Neural-network predictions (not simulated directly).

## Ag3 Cr4 F24 La3 in P-4m2, tetragonal
ML-DFT-HSE06 results
hole mass: 21 m_e

## C12H12AmNaO12 in C222_1, orthorhombic
ML-r²SCAN+rVV10 results
hole mass: 10 m_e

## Ag1 Sc1 Te2 in I-42d, tetragonal
ML-r²SCAN+rVV10 results
hole mass: 1.2 m_e

## Cs3 Na1 Pa2 S6 in P2_1/c, monoclinic
ML-r²SCAN+rVV10 results
hole mass: 32 m_e

## B4 Ni2 O14 Ru3 in C2/m, monoclinic
ML-DFT-r2SCAN results
hole mass: 4 m_e

## Ge1 S4 V2 in P-3m1, trigonal
ML-DFT-r2SCAN results
hole mass: 2.0 m_e

## Ca5 Cl2 Hf2 O9 in P-1, triclinic
ML-DFT-r2SCAN results
hole mass: 4 m_e

## MgPtO4·H2O in P-1
ML-DFT-r2SCAN results
hole mass: 2.9 m_e